Estimated by a model fitted to DFT

formula	case	functional	fixed-charge binding energy (q = -2) [eV]
monoclinic HfO2	P atom occupying a Hf site beside B replacing a Hf atom	estimated HSE06	0.72